Estimates, from a fitted model

# ML-estimated energy gap [eV]; ML-estimated highest Raman-active frequency [meV]
CdCoTe₂: 0.90, 25
AsSeCl: 2.19, 39
CuLuO₂: 3.67, 85
La₆BrN₃O₄: 2.75, 77
Cs₂OsI₅.₉₄O₀.₀₆: 1.04, 28
In₄MgSb₄Se: 0.55, 33
Eu3Ag2Si2Se8: 2.17, 46
Mg₃Na₂Si₂S₈: 4.11, 68